amorphous Si75Ta15La10 oxide by ML-r2SCAN meta-GGA (remark: a learned potential made the glass) → E_form -3.00 eV atom⁻¹
a-SrSiON (26.4 at.% Sr, 17.6 at.% Si, 44.8 at.% O and 11.2 at.% N) by ML-r2SCAN meta-GGA (remark: a learned potential made the glass) → E_form -2.75 eV atom⁻¹
a-SiMgON (26.6 at.% Si, 14.3 at.% Mg, 41.9 at.% O and 17.1 at.% N) by ML-r2SCAN meta-GGA (remark: a learned potential made the glass) → E_form -2.33 eV atom⁻¹
amorphous Ge35As8S34Te23 by ML-r²SCAN+D3 (remark: a learned potential made the glass) → E_form -0.09 eV atom⁻¹